# Surrogate-model predictions for materials that may not exist

Mg4Ag3Ca (#166) / ML-r2SCAN / elastic tensor component C12: 39 GPa
C5H13KN2O9Si2 (#2) / ML-r2SCAN+rVV10 / elastic tensor component C12: 17 GPa
La3MnC3 (#129) / ML-r2SCAN / elastic tensor component C12: 54 GPa
Ti2ZnAl (#123) / ML-r2SCAN / elastic tensor component C12: 69 GPa
CdBi6Pb2F24 (#12) / ML-r2SCAN+U+rVV10 / elastic tensor component C12: 60 GPa
PdIn2Sb (#139) / ML-r2SCAN / elastic tensor component C12: 59 GPa
CuZn2(PO4)2 (#2) / ML-r2SCAN+U / elastic tensor component C12: 75 GPa
Rb15Sc2U6Se2O18F29 (#2) / ML-r2SCAN / elastic tensor component C12: 22 GPa